Estimated by a model fitted to DFT

β-Ga2O3, complex of a Zn atom occupying a Ga site and a Ni interstitial / surrogate HSE06 (remark: shallow levels aren't counted) / transition level above valence band (+2/+1) 0.22 eV